# Predictions of a model fitted to DFT for materials that may not exist (not simulated directly)

compound  method  remark  result
Al0.375Ga0.625As0.6875P0.3125/AlAs heterostructure on a (001) GaAs substrate  ML-HSE06 + SOC  this method failed a lab check  VBO (Al0.375Ga0.625As0.6875P0.3125 relative to AlAs) 0.27 eV
GaAs/In0.1875Al0.5Ga0.3125As0.25Sb0.75 heterostructure on a (001) GaAs substrate  ML-HSE06 + SOC  this method failed a lab check  VBO (GaAs relative to In0.1875Al0.5Ga0.3125As0.25Sb0.75) -0.78 eV
Ge0.875Sn0.125/In0.1875Ga0.8125As0.75P0.25 heterostructure on a (001) GaAs substrate  ML-HSE06 + SOC  this method failed a lab check  VBO (Ge0.875Sn0.125 relative to In0.1875Ga0.8125As0.75P0.25) 0.87 eV
Hg0.0625Cd0.9375S/GaP heterostructure on a (001) GaAs0.4375P0.5625 substrate  ML-HSE06 + SOC  this method failed a lab check  VBO (Hg0.0625Cd0.9375S relative to GaP) -0.78 eV
Ge/In0.125Al0.875As heterostructure on a (001) GaAs substrate  ML-HSE06 + SOC  this method failed a lab check  VBO (Ge relative to In0.125Al0.875As) 1.06 eV
Si0.125Ge0.75Sn0.125/Si0.65625Ge0.34375 heterostructure on a (001) Si0.5Ge0.5 substrate  ML-HSE06 + SOC  this method failed a lab check  VBO (Si0.125Ge0.75Sn0.125 relative to Si0.65625Ge0.34375) 0.75 eV
In0.6875Ga0.3125As0.5625Sb0.4375/Al0.875Ga0.125Sb on InAs0.6875Sb0.3125(001)  ML-HSE06 + SOC  this method failed a lab check  VBO (In0.6875Ga0.3125As0.5625Sb0.4375 relative to Al0.875Ga0.125Sb) 0.15 eV
In0.8125Ga0.1875P/In0.8125Ga0.1875As0.4375P0.5625 heterostructure on a (001) InP substrate  ML-HSE06 + SOC  this method failed a lab check  VBO (In0.8125Ga0.1875P relative to In0.8125Ga0.1875As0.4375P0.5625) -0.17 eV
In0.0625Ga0.9375As0.5P0.5/AlAs0.375P0.625 heterostructure on a (110) AlAs0.5P0.5 substrate  ML-HSE06 + SOC  this method failed a lab check  VBO (In0.0625Ga0.9375As0.5P0.5 relative to AlAs0.375P0.625) 0.66 eV
InAs0.75Sb0.25/GaAs0.125Sb0.875 on InP(001)  ML-HSE06 + SOC  this method failed a lab check  VBO (InAs0.75Sb0.25 relative to GaAs0.125Sb0.875) -0.25 eV
In0.9375Al0.0625As0.875Sb0.125/In0.9375Al0.0625P on InP(001)  ML-HSE06 + SOC  this method failed a lab check  VBO (In0.9375Al0.0625As0.875Sb0.125 relative to In0.9375Al0.0625P) 0.75 eV
GaAs/Si0.75Ge0.25 heterostructure on a (001) Si0.75Ge0.25 substrate  ML-HSE06 + SOC  this method failed a lab check  VBO (GaAs relative to Si0.75Ge0.25) 0.25 eV